Task: estimate the ML-r2SCAN meta-GGA result for LaCu4In (F-43m).
Answer: ε2 at 2 eV excluding the intraband (Drude) term 31.9

Task: estimate the ML-r2SCAN meta-GGA result for Cu5Ga4Ge (P4/mmm).
Answer: reflectance at a wavelength of 650 nm 77.2 %

Task: estimate the ML-r2SCAN meta-GGA result for Pr2O3 (P2_1/c) (at a temperature of 300 K).
Answer: tunnelling contribution as a percentage of thermal conductivity 16.2

Task: estimate the ML-r2SCAN meta-GGA result for Ni3ZnSi2 (P6/mmm).
Answer: ε2 at 0.5 eV excluding the intraband (Drude) term 32.1